compound & space group & system & theory & remark & result \\
\hline
Sb2S6O21 & P-1 & Ge on O's site & ML-HSE & further charges may be stable & transition level above valence band (0/-1) 3.31 eV \\
LiAlTiS$_4$ & I-4 & - & ML-HSE & - & electronic permittivity 4.73 \\